Approximate values: calculated results with some random noise added.

According to approximate r²SCAN+rVV10, the work of interfacial separation for I-4 Ti3Ge(101) on Pm-3m Pd3Sn(111) equals 3.63 J/m².
For I-42d CdGeAs2(100) on Fd-3m Si(110), approximate r²SCAN+rVV10 gives the work of interfacial separation as about 1.53 J/m².
Checked the approximate r²SCAN+rVV10 work of interfacial separation for the ζ-Fe2N-type V₂C (111)/orthorhombic Pd₂B (010) interface and got 3.55 J/m².
The approximate r²SCAN+rVV10 value of the work of interfacial separation for Cmc21 Sr2Nb2O7(010) on P4/nmm SnO(001) is 0.2 J/m².
For the tetragonal Mo₅Si₃ (101)/tetragonal MoO₂ (100) interface, we find the approximate r²SCAN+rVV10 work of interfacial separation to be 2.40 J/m².
The approximate r²SCAN+rVV10 prediction for the work of interfacial separation of the tetragonal Nb₅Te₄ (110)/orthorhombic GeSe (100) interface (remark: this method failed a lab check: work of separation) is about 0.33 J/m².
